Estimated by a model fitted to DFT

| formula | space group | system | method | migration barrier [eV] |
|---|---|---|---|---|
| SiC | P63mc | Nb migration by the interstitial mechanism, 4H, charge +2 | estimated DFT-r2SCAN | 2.4 |
| zinc-blende GaP | - | W hopping between interstitial positions, doubly positive | ML-predicted DFT-r2SCAN | 1.45 |
| zinc-blende ZnSe | - | W hopping between interstitial positions, triply positive | surrogate DFT-r2SCAN | 1.34 |
| zinc-blende ZnTe | - | H hopping between interstitial positions, singly positive | estimated DFT-HSE06 | 0.54 |